| compound | symmetry | theory | vt [km/s] |
|---|---|---|---|
| trigonal Sr9Ga7RhO13 (strontium gallium rhodium oxide) | P3m1, trigonal | ML-DFT (r2SCAN) | 2.88 |
| Cs2Tb6N2Te7 | C2/m | ML-r²SCAN+rVV10 | 1.71 |
| LaHf4Mn14Pd2Au2 | P-6m2 | ML-DFT (r2SCAN) | 2.52 |
| orthorhombic Ca12Hf9Zr3O2 (calcium hafnium zirconium oxide) | Cmmm, orthorhombic | ML-DFT (r2SCAN) | 2.26 |
| orthorhombic intermetallic AuIrPt2 | Cmcm, orthorhombic | ML-DFT (r2SCAN) | 1.65 |
| InSeF | P63mc | ML-r²SCAN+rVV10 | 1.61 |
| cubic intermetallic UNi4Ag | F-43m, cubic | ML-DFT (r2SCAN) | 2.47 |
| tetragonal HfZnP (hafnium zinc phosphide) | P4/nmm, tetragonal | ML-r²SCAN+rVV10 | 2.64 |
| SrCaCuAs | Cm | ML-r²SCAN+rVV10 | 2.44 |
| orthorhombic MnRhP2 (manganese rhodium phosphide) | Pmc2_1, orthorhombic | ML-DFT (r2SCAN) | 3.66 |
| orthorhombic intermetallic Sc2FeCo9 | Pmn2_1, orthorhombic | ML-DFT (r2SCAN) | 2.51 |
| ZrCd3As3 | Pm-3n | ML-DFT (r2SCAN) | 1.66 |
| orthorhombic Ca3Ni2O7 (calcium nickel oxide) | Cmc2_1, orthorhombic | ML-r²SCAN+U | 3.81 |
| orthorhombic Ta2Nb2Si (tantalum niobium silicide) | Fmmm, orthorhombic | ML-DFT (r2SCAN) | 2.79 |
| tetragonal Fr8Sb6O19 | I4/m, tetragonal | ML-DFT (r2SCAN) | 1.57 |
| tetragonal intermetallic Pd3Ag4Au | I4/mmm, tetragonal | ML-DFT (r2SCAN) | 1.82 |